# Approximate values from a learned model

With ML-r2SCAN, we obtain for La2Hf4VCuIr5 (P2) a v_l of 3.91 km s⁻¹.
With ML-r²SCAN+U, we obtain for Ni2MnSiO6 (P21/c, No. 14) a v_l of 8.50 km s⁻¹.
Calculations on ZnGaAl3 (P21/m, No. 11) with ML-r2SCAN yield a v_l of 4.79 km s⁻¹.
Calculations on BaLa8Ge4 (I4/m, No. 87) with ML-r2SCAN yield a v_l of 3.23 km s⁻¹.
With ML-r²SCAN+U, we obtain for Ni3(PO4)2 (P21/c, No. 14) a v_l of 6.69 km s⁻¹.
With ML-r²SCAN+rVV10, we obtain for Cd2ZnS3 (Imm2) a v_l of 4.55 km s⁻¹.
With ML-r2SCAN, we obtain for Sc4RhGe3 (Pmm2, No. 25) a v_l of 5.41 km s⁻¹.
Calculations on Y2C3Ga9 (Cmcm, No. 63) with ML-r2SCAN yield a v_l of 5.35 km s⁻¹.
Calculations on Zn8Ga8CoCuPd (C2/m, No. 12) with ML-r2SCAN yield a v_l of 4.33 km s⁻¹.
Calculations on BaTi2Zn9 (R-3m, No. 166) with ML-r2SCAN yield a v_l of 4.68 km s⁻¹.
Calculations on Y5Ti2Sb (I4/mcm, No. 140) with ML-r2SCAN yield a v_l of 4.26 km s⁻¹.
With ML-r2SCAN, we obtain for Ba6V2ZnGa3Ge6 (P1, No. 1) a v_l of 3.67 km s⁻¹.
Calculations on La5Sc (Cmmm, No. 65) with ML-r2SCAN yield a v_l of 2.92 km s⁻¹.
With ML-r2SCAN, we obtain for Y3Mg3TaGeCu (P-6, No. 174) a v_l of 4.73 km s⁻¹.
With ML-r2SCAN, we obtain for FeNi2Au4 (R-3m, No. 166) a v_l of 3.72 km s⁻¹.
With ML-r²SCAN+rVV10, we obtain for Cs4ZrMn2Sb4SeS11 (P-1, No. 2) a v_l of 3.06 km s⁻¹.